crystal & symmetry & theory & estimated bandgap energy [eV] \\
\hline
BaCaV$_{2}$O$_{7}$ & P$\bar{1}$ & ML-r²SCAN & 3.7 \\